According to ML-r²SCAN, Er<sub>2</sub>MnFeGe<sub>2</sub>C (No. 8) has a plasma frequency of 1.8 eV.
According to ML-r²SCAN, CaZn<sub>3</sub>In<sub>6</sub>Pd<sub>2</sub>Pt<sub>9</sub> (No. 164) has a plasma frequency of 5.2 eV.
According to ML-r²SCAN, SrMg<sub>6</sub>Ge<sub>2</sub> (No. 123) has a plasma frequency of 4.8 eV.
At the ML-r²SCAN level, Ag<sub>2</sub>Al<sub>5</sub> (No. 166) shows a plasma frequency of 8.0 eV.